# Output of a DFT surrogate for known or invented materials

[ML-r2SCAN with hybrid band edges] SiGe3–Si0.6Tb0.4O1.8 interface (remark: a learned potential made the glass; this method failed a lab check; 4f levels left out): conduction band discontinuity (barrier for electrons) = 3.2 eV
[ML-r2SCAN with hybrid band edges] molybdenum diselenide monolayer–ZrO1.45N0.36 interface (remark: a learned potential made the glass; this method failed a lab check): conduction band discontinuity (barrier for electrons) = 1.3 eV
[ML-r2SCAN with hybrid band edges] amorphous Y0.6Sc0.4O1.29N0.14 on GaN (remark: a learned potential made the glass; this method failed a lab check): conduction band discontinuity (barrier for electrons) = 1.4 eV
[ML-r2SCAN with hybrid band edges] silicon–Mg0.7Ta0.3O1.45 interface (remark: a learned potential made the glass; this method failed a lab check): conduction band discontinuity (barrier for electrons) = 1.5 eV
[ML-r2SCAN with hybrid band edges] 4H-SiC–Sc0.8Al0.2O1.29N0.14 interface (remark: a learned potential made the glass; this method failed a lab check): conduction band discontinuity (barrier for electrons) = 0.6 eV
[ML-r2SCAN with hybrid band edges] gallium nitride–La0.9Sn0.1O1.13N0.28 interface (remark: a learned potential made the glass; this method failed a lab check): conduction band discontinuity (barrier for electrons) = 0.8 eV
[ML-r2SCAN with hybrid band edges] indium arsenide–Al0.8Zr0.2O1.6 interface (remark: a learned potential made the glass; this method failed a lab check): conduction band discontinuity (barrier for electrons) = 3.6 eV
[ML-r2SCAN with hybrid band edges] gallium nitride–Hf0.9Zr0.1O1.71N0.19 interface (remark: a learned potential made the glass; this method failed a lab check): conduction band discontinuity (barrier for electrons) = 1.5 eV
[ML-r2SCAN with hybrid band edges] 4H-SiC–Lu0.6Tm0.4O1.5 interface (remark: a learned potential made the glass; this method failed a lab check; 4f levels left out): conduction band discontinuity (barrier for electrons) = 0.0 eV
[ML-r2SCAN with hybrid band edges] amorphous Al0.8Ga0.2O0.33N0.78 on Si (remark: a learned potential made the glass; this method failed a lab check): conduction band discontinuity (barrier for electrons) = 0.7 eV
[ML-r2SCAN with hybrid band edges] gallium nitride–Sc0.9Nd0.1O1.29N0.14 interface (remark: a learned potential made the glass; this method failed a lab check; 4f levels left out): conduction band discontinuity (barrier for electrons) = 1.5 eV
[ML-r2SCAN with hybrid band edges] gallium arsenide–Ga0.6Al0.4O1.5 interface (remark: a learned potential made the glass; this method failed a lab check): conduction band discontinuity (barrier for electrons) = 0.5 eV